Approximate values from a learned model for known or invented materials (not first-principles results).

With ML-r²SCAN+rVV10, we obtain for amorphous Si0.78Zr0.14B0.08O0.621N0.893 (remark: a learned potential made the glass) a density of 3.16 g/cm³.